Machine-learning estimates, not calculations

| Crystal | Space group | Case | Functional | Migration barrier [eV] |
|---|---|---|---|---|
| BAs | F-43m | I migration by the interstitial mechanism, zinc-blende, charge +3 | ML-estimated r²SCAN | 2.5 |
| tetragonal SnO | P4/nmm, No. 129 | Co hopping between interstitial positions, +2 charge state | ML-predicted r²SCAN | 0.59 |
| fluorite-type CoSi2 | Fm-3m, No. 225 | Va_{Co}-mediated H_{Co} diffusion | surrogate r²SCAN | 2.08 |
| bixbyite In2O3 | Ia-3, No. 206 | Mo hopping between interstitial positions, +6 charge state | ML-r²SCAN | 1.72 |
| bcc Ta | Im-3m, No. 229 | Va_{Ta}-mediated H_{Ta} diffusion | surrogate r²SCAN | 0.71 |
| bixbyite Sc2O3 | Ia-3, No. 206 | Fe hopping between interstitial positions, +3 charge state | ML-estimated r²SCAN | 1.46 |
| θ-Al2O3 | C2/m, No. 12 | Va_{Al}-mediated Ag_{Al} diffusion, -5 charge state | surrogate r²SCAN | 2.23 |
| SnO2 | P42/mnm | vanadium migration by the interstitial mechanism, rutile, charge +5 | ML-predicted HSE | 0.65 |
| Ag | Fm-3m | Bi migration by the vacancy mechanism, fcc, on Ag's site, paired with a vacancy of Ag | estimated r²SCAN | 0.72 |
| monoclinic ZrO2 | P21/c, No. 14 | Pd hopping between interstitial positions, +4 charge state | ML-estimated HSE | 3.3 |
| rhombohedral AlLaO3 | R-3c, No. 167 | N hopping between interstitial positions, +3 charge state | estimated r²SCAN | 0.92 |
| orthorhombic NiSi | Pnma, No. 62 | Va_{Si}-mediated Sn_{Si} diffusion | ML-estimated r²SCAN | 1.86 |